Estimated by a model fitted to DFT

According to surrogate r2SCAN+rVV10, hexagonal AuSn (10$\bar{1}$1) on a cubic YSe (100) substrate has a W$_{sep}$ of 1.4 J/m2.
At the surrogate r2SCAN+rVV10 level, an In (101) coating on YSi (111) (remark: this method has passed no lab check, and failed one on pairs that react) shows a W$_{sep}$ of 1.3 J/m2.
At the surrogate r2SCAN+rVV10 level, orthorhombic IrGe (101) on a hexagonal AuSn (10$\bar{1}$0) substrate shows a W$_{sep}$ of 2 J/m2.
At the surrogate r2SCAN+rVV10 level, cubic BaF$_{2}$ (110) on a SiC (110) (F$\bar{4}$3m) substrate shows a W$_{sep}$ of 1.3 J/m2.
According to surrogate r2SCAN+rVV10, F-43m BAs(111)A on Fd-3m Ge(111) has a W$_{sep}$ of 2.1 J/m2.
According to surrogate r2SCAN+rVV10, tetragonal PaAs$_{2}$ (001) on a rhombohedral RbErS$_{2}$ (10$\bar{1}$1) substrate (remark: this method failed a lab check: work of separation) has a W$_{sep}$ of 0.6 J/m2.
At the surrogate r2SCAN+rVV10 level, cubic K$_{2}$SnCl$_{6}$ (110) on a SiO$_{2}$ (100) (P4$_{1}$2$_{1}$2) substrate shows a W$_{sep}$ of 1.2 J/m2.
According to surrogate r2SCAN+rVV10, P6/mmm YCu5(10-10) on P-3m1 SnSe2(0001) (remark: this method failed a lab check: work of separation) has a W$_{sep}$ of 2.9 J/m2.
According to surrogate r2SCAN+rVV10, P63/mmc Sm(0001) on F-43m TbNiSb(110) (remark: this method failed a lab check: work of separation) has a W$_{sep}$ of 2.2 J/m2.
According to surrogate r2SCAN+rVV10, cubic CsPbBr$_{3}$ (110) on an orthorhombic Sb$_{2}$Se$_{3}$ (100) substrate has a W$_{sep}$ of 0.2 J/m2.
At the surrogate r2SCAN+rVV10 level, hexagonal GaN (11$\bar{2}$0) on an orthorhombic Ca$_{2}$Sn (001) substrate shows a W$_{sep}$ of 1.5 J/m2.
At the surrogate r2SCAN+rVV10 level, I41md TaAs(103) on Fd-3m C(100) (remark: this method failed a lab check: work of separation) shows a W$_{sep}$ of 2.2 J/m2.
According to surrogate r2SCAN+rVV10, cubic SrHg (111) on a cubic Fe (110) substrate has a W$_{sep}$ of 2.2 J/m2.
According to surrogate r2SCAN+rVV10, an Au (111) coating on La-terminated La$_{2}$SiO$_{5}$ (010) (remark: this method failed a lab check: a work of adhesion's change between two substrates) has a W$_{sep}$ of 0.9 J/m2.
According to surrogate r2SCAN+rVV10, orthorhombic MgTi$_{2}$O$_{5}$ (001) on a cubic ZnTe (110) substrate has a W$_{sep}$ of 0.4 J/m2.
According to surrogate r2SCAN+rVV10, cubic YPt$_{3}$ (110) on a cubic CsBr (110) substrate (remark: this method failed a lab check: work of separation) has a W$_{sep}$ of 1 J/m2.
According to surrogate r2SCAN+rVV10, C2/m MgV2O6(001) on Pnma BaH2(011) has a W$_{sep}$ of 1 J/m2.
According to surrogate r2SCAN+rVV10, tetragonal V$_{3}$S (100) on a cubic GeTe (100) substrate (remark: this method failed a lab check: work of separation) has a W$_{sep}$ of 2.2 J/m2.
At the surrogate r2SCAN+rVV10 level, a Bi (0001) coating on Co-terminated CoSi (111) (remark: this method has passed no lab check, and failed one on pairs that react) shows a W$_{sep}$ of 1 J/m2.
At the surrogate r2SCAN+rVV10 level, hexagonal YSi$_{2}$ (11$\bar{2}$0) on a tetragonal PbTiO$_{3}$ (100) substrate (remark: this method failed a lab check: work of separation) shows a W$_{sep}$ of 1.5 J/m2.
According to surrogate r2SCAN+rVV10, an Au (001) coating on YPO$_{4}$ (100) (remark: this method failed a lab check: a work of adhesion's change between two substrates) has a W$_{sep}$ of 0.7 J/m2.
According to surrogate r2SCAN+rVV10, tetragonal PdHg (111) on a cubic Cu (111) substrate has a W$_{sep}$ of 2.6 J/m2.
At the surrogate r2SCAN+rVV10 level, I-42d CuAlS2(101) on R-3 BaSnF6(11-20) shows a W$_{sep}$ of 0.9 J/m2.
At the surrogate r2SCAN+rVV10 level, Fm-3m YH2(110) on I4122 CdAs2(100) (remark: this method failed a lab check: work of separation) shows a W$_{sep}$ of 1.7 J/m2.